* Al$_{2}$InO$_{6}$Y (Pmc2$_{1}$, No. 26): ML-r²SCAN hole effective mass m$_{h}$* 4.4 m_0
* Hf$_{3}$K$_{4}$N$_{2}$O$_{7}$Zr (P2$_{1}$/c, No. 14): ML-r²SCAN K$_{0}$ 122 GPa
* B$_{6}$Fe$_{21}$Rh$_{2}$ (Fm$\bar{3}$m, No. 225): ML-r²SCAN K$_{0}$ 198 GPa
* a-SiO$_{2}$/a-HfO$_{2}$ interface with Tb–Ge oxide interlayer (cation ratio 50:50): ML-r²SCAN (remark: a learned potential made the glass; this method failed a lab check; the HfO2 is largely crystalline) ΔV$_{th}$ -0.211 V